Y$_{5}$Ni$_{2}$Te$_{2}$ (1 0 0) surface (Cmce, No. 64) by ML-RPBE => DFT (RPBE) adsorption energy for H* -0.63 eV
Zr4Zn2O (C2/m), (20-1) surface by an ML model of the study of adsorption in HSE06+D4 (starting from r2SCAN's structures) => H adsorption energy (HSE06+D4) -1.29 eV
Fe$_{5}$Si$_{2}$Ge (0 0 1) surface (I4/mcm, No. 140) by ML-r2SCAN meta-GGA => r²SCAN adsorption energy of H -0.32 eV
Ba$_{3}$Ti$_{3}$O$_{8}$ (1 $\bar{1}$ 1) surface (C2/m, No. 12) by ML-r2SCAN meta-GGA => r²SCAN adsorption energy of S -2.43 eV
WMoTeSe$_{3}$ (20$\bar{2}$1) surface (P$\bar{6}$m2, No. 187) by ML-r2SCAN meta-GGA => E$_{ads}$ of OH (r2SCAN) -0.91 eV
VPt2 (C2/c), (021) surface by ML-RPBE => DFT (RPBE) adsorption energy for H* -0.38 eV
AlFe (10$\bar{1}$4) surface (R$\bar{3}$m, No. 166) by ML-RPBE => energy of adsorption of CO (GGA-RPBE) -1.34 eV
MnZr$_{3}$Ru$_{4}$ (1 1 1) surface (Cmmm, No. 65) by ML-RPBE => energy of adsorption of HCOO (GGA-RPBE) -2.70 eV
Sr$_{2}$In$_{3}$Ge$_{2}$ (1 1 $\bar{2}$) surface (C2/m, No. 12) by ML-r2SCAN meta-GGA => r²SCAN adsorption energy of O -0.94 eV
FeCo5Al4 (P4/mmm), (111) surface by an ML model of the study of adsorption in HSE06 (starting from r2SCAN's structures) => ΔE$_{ads}$(OH) at the HSE06 level -0.77 eV
Si$_{2}$ZrSn (1 1 0) surface (Fm$\bar{3}$m, No. 225) by an ML model of the study of adsorption in HSE06 (starting from r2SCAN+rVV10's structures) => ΔE$_{ads}$(CO) at the HSE06 level -1.03 eV
MgNb$_{4}$Sb$_{4}$ (1 1 0) surface (I4/m, No. 87) by ML-RPBE => DFT (RPBE) adsorption energy for C* 3.20 eV
LaCuSb$_{2}$ (1 1 2) surface (P4/nmm, No. 129) by an ML model of the study of adsorption in HSE06 (starting from r2SCAN's structures) => HSE06 ΔE$_{ads}$(H) -0.14 eV
Sr$_{6}$S (0001) surface (P$\bar{3}$m1, No. 164) by an ML model of the study of adsorption in HSE06 (starting from r2SCAN's structures) => HSE06 ΔE$_{ads}$(Cl) -2.98 eV
Hf$_{4}$Ti$_{6}$TlHg$_{2}$Bi$_{3}$ (10$\bar{1}$1) surface (R$\bar{3}$m, No. 166) by ML-RPBE => DFT (RPBE) adsorption energy for O* -2.71 eV
Pt$_{7}$S$_{4}$ (0 0 1) surface (P2$_{1}$2$_{1}$2, No. 18) by ML-r2SCAN meta-GGA => r²SCAN adsorption energy of H -0.46 eV